Task: estimate the ML-r2SCAN+U result for Ni4TiGeO8 (space group Cm).
Answer: vibrational free energy (1000 K) -187 meV/atom

Q: What does ML-r2SCAN+rVV10 give for Sb2SO6 (space group P2_12_12)?
A: The vibrational free energy (1000 K) is -224 meV/atom.

Task: estimate the ML-r2SCAN+rVV10 result for GaSiSe (space group R-3m).
Answer: vibrational free energy (1000 K) -348 meV/atom

Q: What does ML-r2SCAN give for Na5AuO4 (space group C2/m)?
A: The vibrational free energy (1000 K) is -274 meV/atom.

Q: What does ML-r2SCAN+U give for Sr2InF6 (space group C2)?
A: The vibrational free energy (1000 K) is -344 meV/atom.

Task: estimate the ML-r2SCAN result for Fe6Si2B (space group P-62m).
Answer: vibrational free energy (1000 K) -261 meV/atom

Task: estimate the ML-r2SCAN+U result for Fe4VNb2SrO12 (space group P6_3/m).
Answer: vibrational free energy (1000 K) -228 meV/atom

Q: What does ML-r2SCAN give for Ti2AlKO6 (space group C2/c)?
A: The vibrational free energy (1000 K) is -193 meV/atom.

Q: What does ML-r2SCAN+U give for Co2BiSbP2O10 (space group I4/mmm)?
A: The vibrational free energy (1000 K) is -200 meV/atom.

Task: estimate the ML-r2SCAN result for SnCa2O4 (space group Fd-3m).
Answer: vibrational free energy (1000 K) -223 meV/atom

Task: estimate the ML-r2SCAN result for HfThSi2O8 (space group I-4m2).
Answer: vibrational free energy (1000 K) -169 meV/atom

Q: What does ML-r2SCAN give for Re3InN6 (space group I4_1/amd)?
A: The vibrational free energy (1000 K) is -185 meV/atom.

Task: estimate the ML-r2SCAN result for Ta7ScO19 (space group P-6c2).
Answer: vibrational free energy (1000 K) -210 meV/atom

Q: What does ML-r2SCAN+U give for Co2ZnF6 (space group P4_2/mnm)?
A: The vibrational free energy (1000 K) is -279 meV/atom.

Q: What does ML-r2SCAN+rVV10 give for AlScSrSe3 (space group P2_1/m)?
A: The vibrational free energy (1000 K) is -413 meV/atom.

Q: What does ML-r2SCAN give for CaAsS2 (space group P-1)?
A: The vibrational free energy (1000 K) is -370 meV/atom.

Task: estimate the ML-r2SCAN result for Bi2V3S6 (space group P6_3/mcm).
Answer: vibrational free energy (1000 K) -333 meV/atom

Q: What does ML-r2SCAN give for HgGeOS (space group Pca2_1)?
A: The vibrational free energy (1000 K) is -401 meV/atom.

Q: What does ML-r2SCAN give for Mn6YGe6 (space group P6/mmm)?
A: The vibrational free energy (1000 K) is -344 meV/atom.

Task: estimate the ML-r2SCAN result for NiCu2SiO4 (space group Fmm2).
Answer: vibrational free energy (1000 K) -233 meV/atom

Task: estimate the ML-r2SCAN result for LaRh2Ge2 (space group I4/mmm).
Answer: vibrational free energy (1000 K) -405 meV/atom

Q: What does ML-r2SCAN give for FeSP (space group P2_1/c)?
A: The vibrational free energy (1000 K) is -195 meV/atom.

Q: What does ML-r2SCAN give for PtSi2P3 (space group Imm2)?
A: The vibrational free energy (1000 K) is -262 meV/atom.

Q: What does ML-r2SCAN give for Mn6Ba4Ge5S20 (space group Pnma)?
A: The vibrational free energy (1000 K) is -372 meV/atom.